Machine-learning estimates, not calculations

SiC [P63mc], Ru migration by the vacancy mechanism, 4H, on C's site, paired with a vacancy of C, charge +2 by ML-estimated r2SCAN → long-range migration barrier 5.7 eV
TiO2 [P42/mnm], Mo migration by the interstitial mechanism, rutile, charge +3 by estimated HSE06 → migration enthalpy 1.86 eV